Predictions of a model fitted to DFT (not first-principles results)

Task: estimate the ML-r2SCAN+rVV10 result for FrAg₂Br₂Cl (Cmcm).
Answer: incompressibility 22.1 GPa

Q: What does ML-r2SCAN give for Zr5Rh4Pd (P4/mmm)?
A: The incompressibility is 168 GPa.

Q: What does ML-r2SCAN give for Ca₂Ag₂NiO₂Se₂ (I4/mmm)?
A: The incompressibility is 81 GPa.

Q: What does ML-r2SCAN give for FeNi₃MoRu₂ (C2/m)?
A: The incompressibility is 243 GPa.

Q: What does ML-r2SCAN give for CuGaAl (P4mm)?
A: The incompressibility is 103 GPa.

Q: What does ML-r2SCAN give for ordered ZnHf₀.₅Zr₀.₅O₃ (R3)?
A: The incompressibility is 184 GPa.

Task: estimate the ML-r2SCAN+rVV10 result for Sc₃O₄Cl (Pm3̄m).
Answer: incompressibility 120 GPa

Q: What does ML-r2SCAN give for V₇I₁₃ (P1̄)?
A: The incompressibility is 13.3 GPa.

Task: estimate the ML-r2SCAN+U result for BaCaFe₂O₅ (P4/mmm).
Answer: incompressibility 137 GPa

Q: What does ML-r2SCAN give for ZrFe₇ (I4/mmm)?
A: The incompressibility is 151 GPa.

Task: estimate the ML-r2SCAN result for Si₂FeAl₃ (P6₃/mmc).
Answer: incompressibility 127 GPa

Q: What does ML-r2SCAN give for PtNiAu₂ (R3m)?
A: The incompressibility is 181 GPa.